Machine-learning estimates, not calculations

- NbSe2(0001) (P6_3/mmc) with an Al(110) (Fm-3m) overlayer: ML-predicted r2SCAN+rVV10 separation work 1.11 J/m2
- NbC(100) (Fm-3m) with a Co2MnSi(110) (Fm-3m) overlayer: ML-predicted r2SCAN+rVV10 separation work 2.71 J/m2
- Fd-3m YRh2(110) on P43212 ZnP2(001): ML-predicted r2SCAN+rVV10 (remark: this method failed a lab check: work of separation) separation work 2.35 J/m2
- Ba3P2O8(0001) (R-3m) with a Nb4AlC3(0001) (P6_3/mmc) overlayer: ML-predicted r2SCAN+rVV10 (remark: this method failed a lab check: work of separation) separation work 0.39 J/m2